Approximate values from a learned model for possibly hypothetical materials

[ML-r²SCAN] KHgCrS3 in Cmcm: gap to the next-higher conduction band in the same spin channel = 0.1 eV
[ML-r2SCAN+U] MnCo(SO4)Br in P-1, triclinic: gap to the next-higher conduction band in the same spin channel = 0.0 eV
[ML-r²SCAN] Mg8Hg3OsS12 in P1, triclinic: gap to the next-higher conduction band in the same spin channel = 0.4 eV
[ML-r2SCAN+U+rVV10] Mn5SnCl12 in C2/m, monoclinic: gap to the next-higher conduction band in the same spin channel = 0.1 eV